Estimates for ideal, clean interfaces

surrogate r2SCAN+rVV10 predicts that Os(10-10) deposited on CaZn2As2(10-11) (remark: this method failed a lab check: work of separation) has a work of separation W_sep of 2.3 J/m².